Estimated by a model fitted to DFT

formula & method & remark & interfacial work of separation [J m-2] \\
\hline
Fm-3m K2Se(110) on Pm-3m Ca3PN(110) & estimated r2SCAN+rVV10 & - & 0.55 \\
Rh(001) on B-ended TiB2(0001) (aluminium diboride structure) & estimated r2SCAN+rVV10 & this method has passed no lab check, and failed one on pairs that react & 5.77 \\
rhombohedral Ca$_2$PI (0001) with a cubic PdAs$_2$ (111) overlayer & estimated r2SCAN+rVV10 & this method failed a lab check: work of separation & 0.57 \\
Pbam Y4C5(010) on F-43m GaN(110) & estimated r2SCAN+rVV10 & this method failed a lab check: work of separation & 2.09 \\